Machine-learning estimates, not calculations

compound, method, remark, work of separation [J/m²]
orthorhombic perovskite LaCrO₃(100) deposited on tetragonal MgF₂(110), surrogate r2SCAN+rVV10, -, 0.86
trigonal TiSe₂(0001) deposited on L-Mg₂NF(001), surrogate r2SCAN+rVV10, this method failed a lab check: work of separation, 0.57
Pmmm KAuO2(001) on P3221 SiO2(01-11), surrogate r2SCAN+rVV10, -, 0.7
orthorhombic IrSi(011) deposited on hexagonal Mg(0001), surrogate r2SCAN+rVV10, -, 2.39
cubic HoTl(110) deposited on body-centered cubic W(111), surrogate r2SCAN+rVV10, -, 3.46
fcc Cu(110) deposited on trigonal SiTe₂(011̄1), surrogate r2SCAN+rVV10, -, 1.89
tetragonal Hf₂Si(001) deposited on tetragonal Ba₂ZrO₄(001), surrogate r2SCAN+rVV10, this method failed a lab check: work of separation, 1.41
cubic LaSe(100) deposited on MgCu2-type ScNi₂(100), surrogate r2SCAN+rVV10, -, 1.82
tetragonal NbP(001) deposited on fcc Cu(110), surrogate r2SCAN+rVV10, -, 3.8
P63/mmc Hf(0001) on Fm-3m K2SiF6(111), surrogate r2SCAN+rVV10, this method failed a lab check: work of separation, 0.42
triclinic CaGe₂O₅(100) deposited on orthorhombic MoO₃(100), surrogate r2SCAN+rVV10, -, 0.52
cubic LaZn(110) deposited on cubic LuS(100), surrogate r2SCAN+rVV10, -, 1.27